To the reader: each result here is what a machine-learned model estimates the named functional would give, not a calculation or measurement. Some random noise has been added.

The relaxed work of adhesion for In(101) deposited over a sheet density of 4.5e14 N atoms per cm² on Mo2N(100) (anti-anatase structure) (remark: not checked against measurements), according to ML-predicted r2SCAN, is 0.6 J m⁻².
The table lists the ML-predicted r2SCAN+rVV10 interfacial work of separation (both surfaces relaxed, impurity retained by the one that binds it more strongly) for Pb(111)/NbB(010) (CrB structure) with S at an areal density of 8.8 nm^-2 between film and substrate (remark: this method has passed no lab check, and failed one on pairs that react) as 0.58 J m⁻².
The binding energy Eb (> 0 is attractive) for neutral defects for Cl at the O position next to N at the O position (Cl_O–N_O) in anatase O₂Ti, according to ML-predicted HSE06, is 2.71 eV.
ML-predicted HSE06 puts the association energy for neutral pair from neutral constituents (energy cost of separating the pair) for titanium in an interstitial position adjacent to lithium at the aluminum position in B3 aluminum arsenide at 3.32 eV.
In this work, the relaxed interfacial work of separation for the interface between Zn(0001) and W-terminated WC(0001) (tungsten carbide structure) containing a sheet density of 7.8e14 Zr atoms per cm² (remark: this method has passed no lab check, and failed one on pairs that react) at the ML-predicted r2SCAN+rVV10 level is 2.6 J m⁻².
Note that the ML-predicted r2SCAN relaxed separation work (lower of the values for leaving the impurity on the film or on the substrate) for Mo(110) deposited over a sheet density of 9.2e14 B atoms per cm² on Mo2N(001) (anti-anatase structure) (remark: not checked against measurements) is 3.79 J m⁻².
Note on the complex formed by hafnium on a lattice site and molybdenum on a lattice site in Ge: pairing energy (neutral defects, positive if bound) with ML-predicted HSE06 is about 1.54 eV.
Density functional theory with ML-predicted HSE06 puts the interstitial trapping energy (energy before capture minus energy after, neutral charge states throughout) for Ti at an interstitial site added to the vacancy-dopant cluster Bi3V in silicon at about 1.7 eV.
